crystalline Nb3TiN4 on amorphous HfO2 by ML-r2SCAN (remark: a learned potential made the glass) -> unrelaxed work of separation 2.0 J/m²
Ni2Si(101) grown on BaMg2P2(0001) by ML-r2SCAN+rVV10 (remark: this method failed a lab check) -> work of separation 1.8 J/m²
Ba2ZnSbP (P21/m) by ML-r2SCAN+rVV10 -> hole mass 0.25 m_e
MgSe2O3 (#4), vacancy on the selenium sublattice, in the growth that favours it most by ML-r2SCAN with HSE06 band edges (remark: further charges may be stable) -> formation energy with Fermi level in mid gap 1.7 eV